{"compound": "Ni3MoO6", "space_group": "P21/c", "method": "ML-DFT-r2SCAN", "static dielectric constant": 22.4}
{"compound": "RbHg2O2I", "space_group": "P6222", "method": "ML-DFT-r2SCAN", "static dielectric constant": 8.8}